Surrogate-model predictions

1. rutile germanium dioxide [P42/mnm, tetragonal], interstitial H (H_i) diffusion, charge state -1: ML-predicted r2SCAN migration barrier 0.66 eV
2. diamond (carbon), C self-interstitial neighboring substitutional Si: estimated HSE06 binding energy (positive if they attract) (Si_C(0) + C_i(-1) → Si_C–C_i(-1)) 2.11 eV
3. HfZrO4 [Pc], As on Hf's site next to La on Zr's site, an ordered alloy: estimated HSE06 binding energy (positive if they attract) (As_Hf(+1) + La_Zr(+1) → As_Hf–La_Zr(+2)) 0.55 eV
4. theta-alumina [C2/m, monoclinic], Al vacancy neighboring substitutional Te on the O site: ML-predicted HSE06 (remark: shallow levels aren't counted) transition level above valence band (0/-1) 2.57 eV
5. rhombohedral yttrium oxyfluoride [R-3m, rhombohedral], interstitial S (S_i) diffusion, charge state +2: surrogate r2SCAN migration barrier 1.54 eV
6. alpha-quartz silica, interstitial Cr neighboring substitutional K on the Si site: estimated HSE06 binding energy (positive if they attract) (between neutral defects) 6.93 eV
7. h-boron nitride [P63/mmc, hexagonal], interstitial Cu neighboring a B vacancy: ML-predicted HSE06 binding energy (positive if they attract) (between neutral defects) 6.87 eV
8. SiC [P63mc], I migration by the vacancy mechanism, 4H, on C's site, paired with a vacancy of C, charge +1: ML-r2SCAN migration barrier 5.1 eV
9. aluminum arsenide (AlAs), interstitial Co (Co_i) diffusion, charge state +1: ML-estimated r2SCAN migration barrier 0.59 eV
10. antiferrodistortive strontium titanate, substitutional Ni on the Sr site neighboring substitutional As on the Ti site: estimated HSE06 binding energy (positive if they attract) (As_Ti(+1) + Ni_Sr(+1) + h⁺ → As_Ti–Ni_Sr(+3)) 0.17 eV
11. monoclinic hafnium oxide [P21/c, monoclinic], substitutional In on the Hf site neighboring substitutional Fe on the Hf site: ML-predicted HSE06 (remark: shallow levels aren't counted) transition level below conduction band (-1/-2) 4.26 eV
12. bixbyite scandium oxide [Ia-3, cubic], interstitial Ag (Ag_i) diffusion, charge state +2: ML-estimated r2SCAN migration barrier 1.52 eV